Approximate values: calculated results with some random noise added.

System: migration of the palladium interstitial in zincblende boron nitride (F-43m, no. 216, charge state 0); functional: approximate r²SCAN; E_mig for 3D diffusion: about 1.73 eV.
In the case of migration of the oxygen interstitial in wurtzite aluminium nitride (P63mc, no. 186, charge state 0), the E_mig for 3D diffusion from approximate r²SCAN is about 1.12 eV.
What does approximate HSE give for the migration energy in the (0 0 1) plane of migration of the beryllium interstitial in rhombohedral yttrium oxide fluoride (R-3m, no. 166, charge state +2)? 1.5 eV.
Approximate r²SCAN E_mig for 3D diffusion for migration of the helium interstitial in diamond-cubic carbon (Fd-3m, no. 227, charge state 0): about 1.9 eV.
System: migration of the molybdenum interstitial in bulk 2H-tungsten(IV) sulfide (P63/mmc, no. 194, charge state +1, unpaired electrons: 5) (remark: r2SCAN's barrier changed by -0.10 eV from the smaller supercell to the larger, so it may not be converged in the cell's size); functional: approximate HSE; migration energy in the (0 0 1) plane: 1.1 eV.
Using approximate r²SCAN, we find that the E_mig for 3D diffusion for indium-vacancy-assisted migration of indium-site hafnium in zincblende indium monophosphide (F-43m, no. 216, charge state -2) is 1.69 eV.
